| Compound | Theory | Remark | Result |
|---|---|---|---|
| a-Ge₇₁Se₂₉ | ML-r2SCAN+rVV10 | a learned potential made the glass | material density 5.0 g/cm3 |
| a-Ge₈As₁₃Te₇₉ | ML-r2SCAN+rVV10 | a learned potential made the glass | energy of formation 0.1 eV atom⁻¹ |